| Formula | Space group | Case | Theory | Remark | Transition level above valence band (+1/0) [eV] |
|---|---|---|---|---|---|
| C19H20F | No. 46 | Se dopant on a F site (Se(F)) | ML-r²SCAN+rVV10 with HSE06 band edges | further charges may be stable | 0.50 |
| MgSiN2 | No. 33 | Fe dopant on a Mg site (Fe(Mg)) | ML-DFT-HSE06 | further charges may be stable | 1.73 |
| Sr2ZnSbP | I-4m2 | Fe on Zn's site | ML-r²SCAN with HSE06 band edges | further charges may be stable | 0.12 |
| CsZn4As3 | P4/mmm | Mo on As's site | ML-r²SCAN+rVV10 with HSE06 band edges | further charges may be stable | 0.26 |
| Zn4Se3S | No. 31 | native S interstitial (S(i)) | ML-r²SCAN+rVV10 with HSE06 band edges | further charges may be stable | 0.35 |
| B4C | R-3m | interstitial H | ML-r²SCAN with HSE06 band edges | further charges may be stable | 2.31 |
| Ca3Ti2O7 | Cmc21 | N on O's site | ML-DFT-HSE06 | further charges may be stable | 1.74 |
| CdSbSi | C2 | Si vacancy | ML-r²SCAN+rVV10 with HSE06 band edges | further charges may be stable | 0.19 |
| Mg3TeO6 | No. 148 | B dopant on an O site (B(O)) | ML-DFT-HSE06 | further charges may be stable | 3.63 |
| Mg2CaBa3As2P2 | No. 72 | La dopant on a Ca site (La(Ca)) | ML-r²SCAN+rVV10 with HSE06 band edges | further charges may be stable | 1.45 |
| Ca6HfO8 | Fm-3m | Hf on Ca's site | ML-r²SCAN with HSE06 band edges | further charges may be stable | 5.49 |
| GeSeS | P21/c | interstitial S | ML-DFT-HSE06 | further charges may be stable | 0.31 |
| HfAl2S5 | No. 141 | native Al interstitial (Al(i)) | ML-DD-RSH-CAM | further charges may be stable | 2.25 |
| MgAl2SiAs4 | I-42m | Al on Mg's site | ML-DFT-HSE06 | further charges may be stable | 1.95 |
| MgZn7Se8 | F-43m | Li on Mg's site | ML-r²SCAN with HSE06 band edges | further charges may be stable | 0.07 |
| P | No. 64 | S at a substitutional site (S(P)) | ML-r²SCAN+rVV10 with HSE06 band edges | further charges may be stable | 0.06 |